Rough figures, taken from calculations and perturbed at random.

The approximate DFT-HSE06 result for the metastable E_CBM - E(4+/5+) of a defect pair of oxygen-site carbon and hafnium-site gallium in HfZrO4 (Pc, #7, an ordered alloy) (remark: the host may rearrange around C_O–Ga_Hf(+5); C_O–Ga_Hf(+5) may not be converged) is 2.10 eV.
Approximate DFT-HSE06 puts the highest transition-state energy among solute hops for the aluminum–vacancy pair moving on the zinc sublattice in zinc-blende ZnTe (q=-1) at 1.46 eV.
What does approximate DFT-r2SCAN give for the impurity energy at the interface relative to the Si interior of substitutional S on the Si site at the GaP/Si(001) interface (1.69×10¹⁴ per cm²)? -0.3 eV.
Based on approximate r2SCAN (VASP, relaxed), the change in electron Schottky barrier height for Al for Si in the film (site 12, with 8 Ti and 1 Si as neighbours) at a contact of amorphous Ti0.62Si0.38 on Si, sample 1 is estimated at 0.10 eV.
For a HfSe3/HfS3 heterobilayer, we find the approximate r2SCAN+rVV10 with HSE06 band edges conduction-band offset (HfSe3 minus HfS3) to be about 0.2 eV.
The approximate DFT-HSE06 data give the impurity energy at the interface relative to the Si interior for interstitial Li at the Si/Si0.75Ge0.25(001) interface (1.66×10¹⁴ per cm²) (remark: the alloy is an ordered stand-in) as about -0.04 eV.
The predicted E(solute in Ge) − E(solute in Si0.25Ge0.75) for interstitial H at the Ge/Si0.25Ge0.75(001) interface (1.59×10¹⁴ per cm²) (remark: the alloy is an ordered stand-in), using approximate DFT-HSE06, is 0.1 eV.
With exchange and correlation described by approximate DFT-r2SCAN, the upper-bound migration barrier for 2D percolation within the (1 0 0) plane for the nitrogen–vacancy pair moving on the oxygen sublattice in θ-Al2O3 (q=+1) is 3.42 eV.
For a ZrSeS/HfSSe heterobilayer, the conduction-band offset (ZrSeS minus HfSSe) expected from approximate r2SCAN+rVV10 with HSE06 band edges is about 0.0 eV.
The entry for a LaOBr/BiTeI heterobilayer (remark: this method failed a lab check: barrier for holes) records the approximate r2SCAN+rVV10 with HSE06 band edges valence-band offset (BiTeI minus LaOBr) as 1.7 eV.
With exchange and correlation described by approximate DFT-HSE06, the complex binding energy ((In_Ga-Li_Ga)^{1-} from In_Ga^{0} + Li_Ga^{1-}, positive if bound) for a defect pair of gallium-site indium and gallium-site lithium in wurtzite GaN is about 0.18 eV.
